Values estimated by a neural network for real and hypothetical materials (not calculations):

Formula, Symmetry, System, Theory, Remark, Result
Ge2Pd3Se8, Pbam, vacancy on the selenium sublattice (V_Se), ML-DFT-HSE06, further charges may be stable, E(+/0) - E_VBM 0.3 eV
ErGaO3, P63cm, -, ML-DFT-r2SCAN, -, shear modulus μ 86 GPa